ML estimates for known or invented materials:

Task: estimate the ML-r²SCAN+rVV10 result for the NbS2/monolayer ZrNCl contact.
Answer: work of separation without relaxation 0.24 J m⁻²

Task: estimate the ML-DFT-HSE06 result for Be vacancy in Ag2BeGeTe4 [I-4] (remark: further charges may be stable).
Answer: (0/-) defect level above the top of the valence band 0.13 eV

Q: What does ML-r²SCAN+U give for Y4Ni3ZrO14 [Pmna]?
A: The ΔEf is -2.67 eV per atom.

Task: estimate the ML-DFT-r2SCAN result for La3Si3GeBiO4 [P1] (remark: without LO-TO splitting).
Answer: highest-frequency Γ mode without LO–TO splitting 607 cm⁻¹